Surrogate-model predictions

Within ML-predicted DFT-r2SCAN, Zn migration by the vacancy mechanism in Ag (Fm-3m) (fcc, on Ag's site, paired with a vacancy of Ag) is found to have a migration barrier of 0.59 eV.

Migration of the silver interstitial in zinc blende InP (q=+2) was studied in ML-DFT-r2SCAN, where its migration barrier equals 0.67 eV.

Ga migration by the vacancy mechanism in Nb (Im-3m) (bcc, on Nb's site, paired with a vacancy of Nb) was studied in surrogate DFT-r2SCAN, where its migration barrier equals 0.99 eV.

Within estimated DFT-r2SCAN, migration of the magnesium interstitial in ordered zinc blende Si0.5Ge0.5 (q=0) is found to have a migration barrier of 1.29 eV.

Diffusion of the Sc(Zn)-V(Zn) complex in zinc blende ZnS (q=-1) was studied in ML-predicted DFT-r2SCAN, where its migration barrier equals 1.43 eV.

Within ML-predicted DFT-r2SCAN, migration of the copper interstitial in ordered ferroelectric Hf0.5Zr0.5O2 (q=+2) is found to have a migration barrier of 1.58 eV.

Migration of the nitrogen interstitial in rutile SnO2 (q=-3) was studied in ML-DFT-HSE06, where its migration barrier equals 1.59 eV.

Within surrogate DFT-r2SCAN, W migration by the interstitial mechanism in SnO (P4/nmm) (tetragonal, charge +1) is found to have a migration barrier of 1.09 eV.

Migration of the tantalum interstitial in zinc blende GaSb (q=0) was studied in estimated DFT-r2SCAN, where its migration barrier equals 1.43 eV.

Diffusion of the Re(Pt)-V(Pt) complex in fcc Pt was studied in surrogate DFT-r2SCAN, where its migration barrier equals 1.69 eV.

Migration of the chromium interstitial in monoclinic ZrO2 (q=+2) was studied in ML-estimated DFT-r2SCAN, where its migration barrier equals 2.62 eV.

Migration of the arsenic interstitial in bulk 2H-WSe2 (q=+1) was studied in estimated DFT-r2SCAN, where its migration barrier equals 0.87 eV.